Estimates, from a fitted model

# ML-estimated band gap [eV]; ML-estimated static dielectric constant; ML-estimated formation enthalpy [eV/atom]
Co2FeIn15Rb3O28 = 2.47, 12.9, -1.85
BiNaSeO = 1.09, 59, -1.11
orthorhombic K2Hg3Sn2Te7.96Se0.04 [Aea2] = 1.00, 15.8, -0.43
Ca2La2Se3O2 = 2.88, 18.5, -2.84
Fe3NaGeS7 = 1.13, 12.3, -0.67
Na0.9Tl0.1PPdS4 = 1.86, 9.3, -0.63
Sr2Ni2Sb8O11F10 = 3.21, 12.4, -2.18
FeTe0.25S0.75O3 = 2.89, 8.7, -1.46